rhombohedral KPrO₂(0001) on top of hexagonal Hf(101̄0) by ML-r²SCAN+rVV10 (remark: this method failed a lab check) → W_sep 0.30 J/m²
monoclinic niobium monotelluride (C2/m, monoclinic) by ML-PBEsol → predicted energy band gap 0.00 eV
monoclinic SrNi₂OSe₂ (Cc, monoclinic), for T = 300 K by ML-r2SCAN → isotopically pure lattice thermal conductivity 1.67 W m⁻¹ K⁻¹
orthorhombic Al₈GeO₁₄ (Pmc2₁, orthorhombic) by ML-r2SCAN → direction-averaged phonon thermal conductivity of the isotopically pure crystal at 300 K from the Boltzmann transport equation with r2SCAN 16.4 W m⁻¹ K⁻¹
interface of SrTiO₃ with CaTiO₃ (substrate: SrTiO₃(001)) by an ML model of a dielectric-dependent hybrid+SOC (remark: this method failed a lab check) → ΔEc (CaTiO₃ relative to SrTiO₃) 0.15 eV
Ag(111)/CaTiO₃(001) stack by ML-r²SCAN+rVV10 (remark: this method failed a lab check) → W_sep 0.72 J/m²
hexagonal NaScTe₂ (P6₃/mmc, hexagonal), (202̄1) slab by ML-r2SCAN → surface energy σ 0.43 J/m²
tetragonal Y₄SiSe₃ (I4/mmm, tetragonal) by ML-HSE06 with spin-orbit coupling → predicted energy band gap 0.00 eV